Surrogate-model predictions

formula, functional, remark, W_sep [J/m2]
P6_222 tantalum digermanide (10-10)/I-42d copper aluminum diselenide (101), ML-predicted r2SCAN+rVV10, this method failed a lab check: work of separation, 1.35
Pa-3 palladium diantimonide (100)/R-3m NaScO2 (10-14), ML-predicted r2SCAN+rVV10, this method failed a lab check: work of separation, 0.43